Estimates, from a fitted model

Columns: ML-estimated E_g [eV]; ML-estimated volume per atom V₀ [Å³]; ML-estimated Debye temperature [kelvin]; ML-estimated Young's modulus [GPa]; ML-estimated compression modulus [GPa]
Cs4ZnBr6 is 5.59 39 117 15.9 12
AgEr2KSe4 is 1.89 26 209 62 50
Li5.88Rb0.12ZrBeF12 is 8.97 10.5 467 70 49
CsLa2RbSe4 is 3.11 35 190 47.4 33
MgTi2As2S10 is 1.46 22 280 43.3 29
InZn3AgTe5 (P1) is 1.38 30 193 51 41
RbBe4B2.7Al0.3O9 is 6.76 10.9 589 115 63
Cu1.4Ag0.6ZnSnS4 is 1.50 21 282 70 66
Sr3CoS4I (Pnma) is 1.96 26 249 55 42
PdS1.6Se0.4 is 0.73 19.5 233 58 41
KAgCl2 is 4.27 25 189 24.1 27
Sn4CdK2Se3S7 is 2.13 28 190 31.8 23
K0.97Rb0.03I is 6.00 44 128 14.6 12
Cr0.06Fe1.94O3 is 2.14 10.1 581 214 210
Ga1.79Fe0.21O3 is 3.71 10.5 559 213 200
Ge0.2Sn0.8S is 1.28 24 223 46.2 35